Values estimated by a neural network:

ML-r²SCAN+rVV10 run on PtSi (100) [Pnma] on a ZrN (100) [Fm-3m] substrate finished: minimum atom–atom distance between film and substrate = 1.90 angstrom